Surrogate-model predictions

{"compound": "4H-SiC", "system": "pair made of F substituting for Si and O substituting for C", "method": "ML-HSE", "complex binding energy (F_Si[−] + O_C[0] → (F_Si–O_C)[−], positive = bound) [eV]": 4.36}
{"compound": "polar orthorhombic HfO2", "system": "V_O-mediated C_O diffusion, charge state +2", "method": "ML-estimated r²SCAN", "migration barrier [eV]": 1.35}
{"compound": "α-Al2O3", "space_group": "R-3c", "system": "La on Al's site next to interstitial Li", "method": "ML-estimated HSE", "remark": "shallow levels aren't counted", "(+/−) CTL above the VBM [eV]": 7.39}
{"compound": "AlN", "system": "pair made of Li substituting for Al and an Al-site vacancy", "method": "ML-HSE", "complex binding energy (Li_Al[0] + V_Al[+] → (Li_Al–V_Al)[+], positive = bound) [eV]": 1.34}
{"compound": "α-quartz GeO2", "system": "interstitial Co diffusion, charge state +3", "method": "ML-predicted HSE", "migration barrier [eV]": 0.6}